Estimates for ideal, clean interfaces

[ML-r2SCAN+rVV10] Ba2ZnSb2(010)/NaF(100) interface: work of separation = 0.38 J/m²
[ML-r2SCAN+rVV10] ZrSe3(001)/cubic CdSe(110) interface: work of separation = 0.23 J/m²